A fitted model's guesses for possibly hypothetical materials (not first-principles results)

ML-r2SCAN+rVV10 predicts that the (010) LiYHfS$_4$ surface (No. 74) has an ionization potential (IP) of 6.1 eV.
ML-r2SCAN+rVV10 with HSE06 band edges predicts that tetragonal AcOBr (001) covered by orthorhombic GdAlO$_3$ (001) (remark: 4f levels left out) has a barrier height for holes going from GdAlO$_3$ to AcOBr of 0.0 eV.
ML-r2SCAN with HSE06's shift predicts that amorphous gallium-germanium-selenium (11 at.% Ga, 52 at.% Ge and 37 at.% Se) (remark: a learned potential made the glass; this method failed a lab check) has an estimated Tauc-plot optical bandgap of 0.7 eV.
ML-r2SCAN+rVV10 gives the V (110)/1L GeSe junction a W$_{ad}$ (unrelaxed) of 4.9 J/m².
ML-r2SCAN gives the V$_3$Si/O-terminated diamond (100) metal-semiconductor junction a specific interface energy γ$_i$ of -3.5 J/m².
ML-r2SCAN+rVV10 predicts that Sm$_2$O$_3$ (No. 11) has a ΔE$_f$ of -3.8 eV per atom.
ML-r2SCAN+rVV10 with HSE06 band edges gives a delafossite PtCoO$_2$ (0001) contact on orthorhombic ScAlN$_2$ (100) [wurtzite (11-20)] (remark: this method failed a lab check) an E$_c$ − E$_F$ at the interface of 2.5 eV.
ML-r2SCAN+rVV10 gives Rb3MgSn2Cl9 (P-3m1) a ΔE$_f$ of -1.8 eV per atom.
ML-r2SCAN+rVV10 predicts that amorphous La$_{42.89}$Ti$_{0.88}$O$_{36.55}$N$_{19.68}$ (remark: a learned potential made the glass) has a tensile modulus of 67 GPa.
ML-r2SCAN+U+rVV10 gives NiRe$_2$O$_8$ (No. 2) a ΔE$_f$ of -1.6 eV per atom.
ML-r2SCAN+rVV10 gives the HfSiS/1L HfS$_2$ junction a W$_{ad}$ (unrelaxed) of 0.3 J/m².
ML-r2SCAN+rVV10 gives Ta$_3$In$_3$Cu$_2$Se$_2$S$_{12}$ (No. 187) an elastic shear modulus of 18 GPa.
ML-r2SCAN gives amorphous Nb/Ta-doped TiO$_2$ (12 cation % Nb and 11 cation % Ta) (remark: a learned potential made the glass) a total dielectric constant (electronic + ionic) of 30.
ML-r2SCAN+rVV10 gives amorphous In49Se39Te12 (remark: a learned potential made the glass) a tensile modulus of 36 GPa.
ML-r2SCAN+rVV10 predicts that a neutral S vacancy in Cd$_4$Sc$_7$HfZr$_4$AsS$_{23}$ (No. 1) (S-rich) has a defect formation enthalpy ΔH$_f$ of 3.5 eV.
ML-r2SCAN+rVV10 predicts that bilayer CrRbP2S6 (remark: this method failed a lab check) has a work of separation of 0.23 J/m².
ML-r2SCAN+rVV10 gives the (100) CsCu$_2$Mn$_3$Te$_6$ surface (No. 12) a surface energy of 0.3 J/m².
ML-r2SCAN predicts that Hf$_{16}$Zr$_7$MoN$_{32}$ (No. 63) has an average electron effective mass of 0.9 m0.
ML-r2SCAN with HSE06 band edges gives Cl on O's site in InSbO4 (P21/c) (in the growth that favours it most) (remark: further charges may be stable) a midgap formation energy of 1.0 eV.
ML-r2SCAN predicts that Ca and Ge on each other's sites in CaGeO2(O2) (P21/c) (charge: 0) has a formation energy of a close antisite pair of 3.7 eV.
ML-r2SCAN+rVV10 with HSE06 band edges predicts that a cubic TiN (100) contact on cubic TiNiSn (110) (remark: this method failed a lab check) has an E$_c$ − E$_F$ at the interface of 0.2 eV.
ML-r2SCAN with HSE06's shift predicts that amorphous silver-germanium-tellurium (7 at.% Ag, 40 at.% Ge and 53 at.% Te) (remark: a learned potential made the glass; this method failed a lab check) has an estimated Tauc-plot optical bandgap of 0.3 eV.
ML-r2SCAN predicts that the (100) ScFe$_4$Ba$_4$Al$_4$ surface (No. 139) has a surface energy of 0.5 J/m².
ML-r2SCAN+rVV10 predicts that Al$_2$In$_3$B$_3$O$_{12}$ (No. 5) has a bulk modulus B$_0$ of 202 GPa.
ML-r2SCAN gives the TiIr$_3$/GaAs (100) metal-semiconductor junction a specific interface energy γ$_i$ of 0.9 J/m².
ML-r2SCAN+rVV10 gives the (010) Mg$_5$PTe$_5$ surface (No. 12) a work function φ of 4.9 eV.
ML-r2SCAN+rVV10 predicts that In$_3$AsSe$_2$S (No. 8) (at 300 K) has a phonon thermal conductivity of the isotopically pure crystal of 4 W m-1 K-1.
ML-HSE06 gives Cs$_2$BaZn$_2$O$_4$ (No. 12) an estimated electronic band gap of 3.5 eV.
ML-r2SCAN+rVV10 with HSE06 band edges gives Pt (001) in contact with MgO (001) an E$_c$ − E$_F$ at the interface of 4.2 eV.
ML-r2SCAN predicts that the (11-20) VNi$_7$B$_8$Pd$_{15}$Ru surface (No. 156) has a work function φ of 4.6 eV.
ML-GW (G0W0 from r2SCAN) gives BaMn$_2$S$_3$ (No. 6) an estimated electronic band gap of 2.8 eV.
ML-r2SCAN+rVV10 gives the LaCl$_3$ homobilayer (remark: this method failed a lab check) a work of separation of 0.31 J/m².